Estimates for ideal, clean interfaces

Pm-3m HoHg(111) on Fm-3m CdF2(111) | estimated r2SCAN+rVV10 (remark: this method failed a lab check: work of separation) | work of separation (WoS): 2.82 J m-2
LiOH(001) on top of NaYS$_2$(10$\bar{1}$4) | estimated r2SCAN+rVV10 | work of separation (WoS): 0.51 J m-2
I4/mmm TiGa3(001) on P-3m1 AgScSe2(10-12) | estimated r2SCAN+rVV10 (remark: this method failed a lab check: work of separation) | work of separation (WoS): 1.67 J m-2
TmAu(110) on top of TaN(10$\bar{1}$1) (P$\bar{6}$2m) | estimated r2SCAN+rVV10 | work of separation (WoS): 2.77 J m-2
Cu(111) on top of Cu$_2$CdSnTe$_4$(001) | estimated r2SCAN+rVV10 (remark: this method failed a lab check: work of separation) | work of separation (WoS): 1.35 J m-2
ThRh$_3$(110) on top of Pt$_2$Ge(10$\bar{1}$1) | estimated r2SCAN+rVV10 | work of separation (WoS): 3.79 J m-2
Cu(110) on top of Ca$_2$Ge(001) | estimated r2SCAN+rVV10 (remark: this method failed a lab check: work of separation) | work of separation (WoS): 1.84 J m-2
Pt(100) on top of MgCO$_3$(10$\bar{1}$4) | estimated r2SCAN+rVV10 (remark: this method failed a lab check: work of separation) | work of separation (WoS): 0.57 J m-2
SrPd$_5$(10$\bar{1}$0) on top of Ti$_2$AlC(0001) | estimated r2SCAN+rVV10 | work of separation (WoS): 4.95 J m-2
CrB(111) on top of TaTe$_4$(100) | estimated r2SCAN+rVV10 | work of separation (WoS): 1.01 J m-2
ScS(100) on top of IrO$_2$(110) | estimated r2SCAN+rVV10 | work of separation (WoS): 3.83 J m-2
ErAs(100) on top of Re(10$\bar{1}$0) | estimated r2SCAN+rVV10 | work of separation (WoS): 2.77 J m-2
TcP$_3$(100) on top of PbBrF(001) | estimated r2SCAN+rVV10 | work of separation (WoS): 0.26 J m-2
TiAlN$_2$(110) [rock salt (100)] on top of Ba$_2$BiSbO$_6$(10$\bar{1}$4) | estimated r2SCAN+rVV10 (remark: this method failed a lab check: work of separation) | work of separation (WoS): 1.79 J m-2
α-W(111) on top of Bi(0001) | estimated r2SCAN+rVV10 | work of separation (WoS): 2.2 J m-2
TiSi$_2$(001) (Cmcm) on top of WB(001) | estimated r2SCAN+rVV10 | work of separation (WoS): 3.37 J m-2
Cs$_2$HgO$_2$(110) on top of ScAlN$_2$(100) [wurtzite (11-20)] | estimated r2SCAN+rVV10 | work of separation (WoS): 1.45 J m-2
Pm-3m Po(100) on P-31c Ti6O(0001) | estimated r2SCAN+rVV10 | work of separation (WoS): 2.75 J m-2
PdGe(011) on top of InS(010) | estimated r2SCAN+rVV10 (remark: this method failed a lab check: work of separation) | work of separation (WoS): 1.05 J m-2
Ru$_5$Si$_3$(110) on top of ScPt(110) | estimated r2SCAN+rVV10 | work of separation (WoS): 3.63 J m-2
fcc Co(100) on top of Hf$_3$Ge$_2$(110) | estimated r2SCAN+rVV10 | work of separation (WoS): 4.49 J m-2
Hf(10$\bar{1}$1) on top of SrHg(111) | estimated r2SCAN+rVV10 | work of separation (WoS): 2.03 J m-2
Ni(111)/corundum-structured In$_2$O$_3$(0001) | estimated r2SCAN+rVV10 (remark: this method failed a lab check: a work of adhesion's change between two substrates) | interfacial cleavage energy: 1.58 J m-2
Pd(111) on top of LaGaO$_3$(110) | estimated r2SCAN+rVV10 (remark: this method failed a lab check: work of separation) | work of separation (WoS): 1.23 J m-2
LaPd$_3$(100) on top of YSF(10$\bar{1}$0) | estimated r2SCAN+rVV10 (remark: this method failed a lab check: work of separation) | work of separation (WoS): 0.93 J m-2
CuAu(101) on HfN(001) (rock salt structure) | estimated r2SCAN+rVV10 (remark: this method has passed no lab check, and failed one on pairs that react) | interfacial cleavage energy: 2.74 J m-2
Zr$_2$Si(101) on top of AlInN$_2$(010) [wurtzite (10-10)] | estimated r2SCAN+rVV10 (remark: this method failed a lab check: work of separation) | work of separation (WoS): 2.97 J m-2
Sb(0001)/TeO$_2$(101) | estimated r2SCAN+rVV10 (remark: this method failed a lab check: a work of adhesion's change between two substrates) | interfacial cleavage energy: 0.24 J m-2
monoclinic MoO$_2$(10$\bar{1}$) on top of Se(10$\bar{1}$0) | estimated r2SCAN+rVV10 (remark: this method failed a lab check: work of separation) | work of separation (WoS): 0.31 J m-2
BaPdS$_2$(110) on top of Ag$_2$MoO$_4$(111) | estimated r2SCAN+rVV10 | work of separation (WoS): 0.95 J m-2
Fm-3m Cu(100) on Pnnm FeP2(101) | estimated r2SCAN+rVV10 (remark: this method failed a lab check: work of separation) | work of separation (WoS): 3.02 J m-2
Zn(0001) on V2C(111) (ζ-Fe2N structure) | estimated r2SCAN+rVV10 (remark: this method has passed no lab check, and failed one on pairs that react) | interfacial cleavage energy: 2.69 J m-2